crystal; symmetry; functional; reflectance at the dip minimum [%]
Pt3W2V3; Immm, #71; ML-r²SCAN; 57.0
Zn3Sr3Si; C2/m, #12; ML-r²SCAN; 42.0
AuMn2MgYSe6; Fmmm, #69; ML-r²SCAN; 24.3
Ga4AgPd3Ca2; P-4m2, #115; ML-r²SCAN; 57.5
Au2O3MnAl4; P-4m2, #115; ML-r²SCAN; 33.0
Zn2Cu7Zr3; R-3m, #166; ML-r²SCAN; 45.7
Be13Ba; Fm-3c, #226; ML-r²SCAN; 45.3
Ga4AgLi5; P4/mmm, #123; ML-r²SCAN; 55.0
MgU3C; Pm-3m, #221; ML-r²SCAN; 50.7
AlNi9NbSi; P63mc, #186; ML-r²SCAN; 57.0
Al2Ni6Tb3; Im-3m, #229; ML-r²SCAN; 47.6
Nb2Ta12CaSrO17; Cmcm, #63; ML-r²SCAN; 34.4
Pt2GeBi; R-3m, #166; ML-r²SCAN; 58.1
Ag4GaZn3Ti; Immm, #71; ML-r²SCAN; 57.8
Ga2ZnLi2; P63/mmc, #194; ML-r²SCAN; 52.9
ScZr3Ir4; Pmmm; ML-r²SCAN; 42.0
Sc3Pd5Ge; P63/mcm; ML-r²SCAN; 42.0
Ga4Sn5Y; P4/mmm, #123; ML-r²SCAN; 74.6
InAg3F7; Cm, #8; ML-r2SCAN+rVV10; 5.5
CuNi2Na3; P4/mmm, #123; ML-r²SCAN; 47.8
BiBa2Te3; P-3m1, #164; ML-r2SCAN+rVV10; 26.5
TiInSbPdAu4; I4/mmm; ML-r²SCAN; 58.1
AcFe4Al8; I4/mmm; ML-r²SCAN; 48.8
Ba12Y18Ga7Sb6O5; P4/mmm; ML-r²SCAN; 35.0